| crystal | space group | case | functional | remark | result |
|---|---|---|---|---|---|
| AuRhTiY | P4mm, No. 99 | - | ML-DFT-r2SCAN | - | formation energy -0.73 eV/atom |
| Ca2BN2F | Pnma, No. 62 | neutral vacant Ca site (VCa), Ca-rich | ML-DFT-r2SCAN | - | formation energy 7.02 eV |
| BaPb | P4/mmm | (100) surface | ML-DFT-r2SCAN | - | surface energy 0.58 J/m2 |
| a-SiO2/a-HfO2 heterostructure with a ternary oxide interlayer of 50 cation% Mo and 50 cation% Y | - | - | ML-DFT-r2SCAN | a learned potential made the glass; this method failed a lab check; the HfO2 is largely crystalline | threshold shift -0.257 V |
| Hg0.1875Cd0.8125S/magnesium selenide heterostructure on a (001) AlAs substrate | - | - | ML-HSE06+SOC | this method failed a lab check | electron barrier from the first layer into the second 1.48 eV |
| Sr2MnC3N6 | P-3m1, No. 164 | - | ML-DFT-HSE06 | - | predicted band gap 3.60 eV |
| InSi3/zirconia interface | - | - | ML-DFT-r2SCAN | a learned potential made the glass | unrelaxed work of separation 1.44 J/m² |
| SeF8(20-5) surface | C2/m, No. 12 | - | ML-r2SCAN+rVV10 | - | surface energy 0.09 J/m2 |
| amorphous aluminum zirconium oxynitride (Zr/(Al+Zr) = 0.17, N/(N+O) = 0.19) | - | - | ML-r2SCAN+rVV10 | a learned potential made the glass | density 3.64 g/cm³ |
| Sr2CuRh2 | Cmce | (010) surface | ML-DFT-r2SCAN | - | surface energy 0.73 J/m2 |
| beryllium aluminate (100) (olivine structure) with a CuPd(110) overlayer | - | - | ML-r2SCAN+rVV10 with HSE06 band edges | - | electron barrier 5.52 eV |
| RbLaTe4 | P4/nbm | - | ML-DD-RSH-CAM with spin-orbit coupling | - | predicted band gap 1.10 eV |
| Sr3La4O3 | I4/mmm | - | ML-r2SCAN+rVV10 | - | predicted band gap 0.00 eV |
| In0.125Al0.3125Ga0.5625N/Mg0.25Cd0.25Zn0.5O heterostructure on a (0001) GaN substrate | - | - | ML-HSE06+SOC | this method failed a lab check | electron barrier from the first layer into the second -0.60 eV |
| Cr4ZnC2As | P-6m2 | - | ML-DFT-r2SCAN | - | plasma frequency 2.08 eV |
| S2Se | P6_3mc, No. 186 | Rh-for-Se substitution (RhSe), in the growth that favours it most | ML-r2SCAN+rVV10 with HSE06 band edges | further charges may be stable | formation energy with Fermi level in mid gap 1.18 eV |
| In(101) on Li3PO4(110) (lithiophosphate structure) | - | - | ML-r2SCAN+rVV10 with HSE06 band edges | - | electron barrier 4.43 eV |
| Ga6Fe4O13 | Cm, No. 8 | - | ML-HSE06, on the structure from r2SCAN+U | - | electronic permittivity 3.87 |
| Zr7Hf5La | I4mm, No. 107 | - | ML-DFT-r2SCAN | - | plasma frequency 3.55 eV |
| InLuTe2S | P3, No. 143 | - | an ML model of an optimally tuned hybrid with spin-orbit coupling | - | predicted band gap 1.89 eV |
| Pt10In3Sc12La12(010) surface | C222, No. 21 | - | ML-DFT-r2SCAN | - | work function 2.82 eV |
| In2SrSe4 | Fddd, No. 70 | Mg-for-In substitution (MgIn) | ML-DFT-HSE06 | further charges may be stable | transition level above valence band (0/-1) 0.36 eV |
| In4Ga3Ag8BTe16 | I-4 | at 300 K | ML-r2SCAN+rVV10 | - | isotopically pure lattice thermal conductivity 0.69 W/(m K) |
| R-3 Ba2BiSbO6(11-20) on P-3m1 CaMg2Sb2(10-11) | - | - | ML-r2SCAN+rVV10 with HSE06 band edges | - | valence offset (film less substrate) -1.93 eV |
| SrLaMg10 | Pmmm | - | ML-DFT-r2SCAN | - | predicted band gap 0.00 eV |
| TeSb3(0001) surface | R-3m, No. 166 | - | ML-r2SCAN+rVV10 | - | surface energy 0.30 J/m2 |
| YRh2 on CdSe(0001) | - | - | ML-DFT-r2SCAN | - | interface energy -0.35 J/m² |
| Fe8NbY3 | C2/c, No. 15 | Fe diffusing interstitially, path: the easiest | ML-r2SCAN on a learned potential's paths | - | migration barrier 0.53 eV |
| Bi3Y2SrNa3 | Amm2, No. 38 | - | ML-r2SCAN+rVV10 | - | predicted band gap 0.00 eV |
| Si0.125Ge0.875/germanium heterostructure on a (001) Si0.5Ge0.5 substrate | - | - | ML-HSE06+SOC | this method failed a lab check | hole barrier from the first layer into the second -0.13 eV |
| amorphous scandium yttrium oxynitride (Y/(Sc+Y) = 0.29, N/(N+O) = 0.38) | - | - | ML-DFT-r2SCAN | a learned potential made the glass | static dielectric constant 22.7 |
| a-Ga0.6Si0.26Zr0.14O1.7 | - | - | ML-r2SCAN+rVV10 | a learned potential made the glass | density 4.33 g/cm³ |